ML estimates for real and hypothetical materials (not simulated directly):

Calculations on PbO–GeO2 glass (62 mol% PbO, 38 mol% GeO2) with ML-r²SCAN+rVV10 (remark: a learned potential made the glass) yield a formation energy of -1.53 eV/atom.